However they are worded, all statements below give machine-learned estimates of the named method's results, not calculations or measurements. Some random noise has been added.

With the ML-estimated r2SCAN functional, the film-substrate work of separation (including relaxation, with the impurity remaining on the surface where it is more stable) for the Au(111)/Mo-ended Mo3Si(001) (A15 structure) stack with an amount of S equivalent to 0.45 ML between the layers (remark: not checked against measurements) works out to about 0.34 J/m².
Checked the ML-estimated r2SCAN work of separation (relaxed separated slabs minus the joined interface, per unit area, with the impurity on its preferred side) for TiN(001) in contact with LiTaO3(11-20) (lithium niobate structure) across an interface containing an amount of N equivalent to 0.17 ML (remark: not checked against measurements) and got about 2.2 J/m2.
Within the ML-estimated r2SCAN approximation, the film-substrate work of separation (including relaxation, with the impurity remaining on the surface where it is more stable) for CuPd(110) on VN(001) (rock salt structure) with C at an areal density of 2.7 nm^-2 trapped beneath the film (remark: not checked against measurements) takes the value 1.5 J/m².
The predicted relaxed film-substrate work of separation for K(110) on B-ended Ta2B(001) (CuAl2 structure) with 2.00 ML of Ti between them (remark: not checked against measurements), using ML-estimated r2SCAN, is 0.7 J/m2.
The table lists the ML-estimated r2SCAN interfacial work of separation for the Cu3Au(111)/IrO2(110) (rutile structure) interface after the addition of Mn impurities at 5.0e14 cm⁻² (remark: not checked against measurements) as about 1.61 J/m2.
We consider Ag(001)/Sc2O3(110) (bixbyite structure) with 5.9 atoms/nm² of F between film and substrate (remark: not checked against measurements), for which the ML-estimated r2SCAN relaxed adhesion energy (work per area to split the interface, minimized over which surface keeps the impurity) is 1.1 J/m2.
Evaluating the relaxed work of separation (cost per unit area of detaching the film, with the impurity on the more favourable face) for the Co(0001)-on-monoclinic tungsten trioxide-type WO3(001) interface carrying F at 3.7 atoms per nm² (remark: this method failed a lab check: a work of adhesion's change between two substrates) with ML-estimated r2SCAN+rVV10 gives about 1.17 J/m2.
The ML-estimated r2SCAN functional places the work of separation for the Ag(111)/OsO2(101) (rutile structure) interface with C at 0.46 monolayer coverage (remark: not checked against measurements) at 0.2 J/m².
For a system consisting of a film of Ag(001) on Ru-ended RuSi(111) (caesium chloride structure) with 6.0 B atoms per square nanometre at the interface (remark: not checked against measurements), the ML-estimated r2SCAN relaxed work of separation is 2.2 J/m2.
In ML-estimated r2SCAN+rVV10, the relaxed work of separation (cost per unit area of detaching the film, with the impurity on the more favourable face) associated with Nb(110) on BaO-ended BaTiO3(001) (cubic perovskite structure) with 5.3e14 N atoms per square centimetre where the two meet (remark: this method failed a lab check: a work of adhesion's change between two substrates) is 1.12 J/m2.
Within ML-estimated r2SCAN, the relaxed work of separation (impurity left on the energetically preferred surface) for B-ended MoB2(0001) (rhombohedral MoB2 structure) coated with Na(110), with 1 ML of B at the boundary (remark: not checked against measurements) comes to about 1.36 J/m2.
The value we adopt for the ML-estimated r2SCAN relaxed work of separation (cost per unit area of detaching the film, with the impurity on the more favourable face) of the interface between Rh(001) and anti-rutile-type Ti2N(111) containing a sheet density of 8.6e14 N atoms per cm² (remark: not checked against measurements) is 2.02 J/m2.
